At the ML-r²SCAN+rVV10 with HSE06 band edges level, a cubic AlAs(110)/tetragonal CuGaS2(101) stack, lattice match 2 shows a valence band offset E_v(AlAs) − E_v(CuGaS2) of 0.11 eV.

According to ML-r²SCAN+rVV10 with HSE06 band edges, P3121 Te(10-10) on F-43m HgSe(110) has a valence band offset E_v(Te) − E_v(HgSe) of 0.49 eV.

At the ML-HSE06 level, AcNi2As2 (P4/nmm) shows a predicted energy gap of 0.00 eV.

At the ML-HSE06 + SOC level, the CdSe/AlAs1−xSbx (x = 0.125) interface (substrate: GaAs(001)) (remark: this method failed a lab check) shows a conduction band offset E_c(AlAs0.875Sb0.125) − E_c(CdSe) of 0.88 eV.

At the ML-r²SCAN level, Ba2Ca3Si2N6 (C2/m) shows a predicted energy gap of 2.12 eV.

According to ML-r²SCAN+rVV10, Y(0001) on HfGeO4(001) (scheelite structure) (remark: this method failed a lab check) has an interfacial cleavage energy of 3.18 J/m^2.

According to ML-r²SCAN+rVV10, amorphous Zr-doped In2O3 (5 cation % Zr) (remark: a learned potential made the glass) has a density of 6.81 g/cm^3.

At the ML-r²SCAN level, SrCaCu2 (Pmma) shows an ω_p of 4.11 eV.

According to ML-r²SCAN, BaCrMo4Pb2 (Pmm2) has a ρ(300 K) of 80 micro-ohm cm.

At the ML-r²SCAN level, a Zr3Y gate on a-Al2O3 (remark: a learned potential made the glass) shows an unrelaxed W_sep of 3.60 J/m^2.

At the ML-r²SCAN and r²SCAN+rVV10 level, MgGa13Ge3Sb7Te4 (P-1) shows an ε_∞ of 14.4.

At the ML-HSE06 level, SrMgSb2 (I4/mmm) shows a predicted energy gap of 0.00 eV.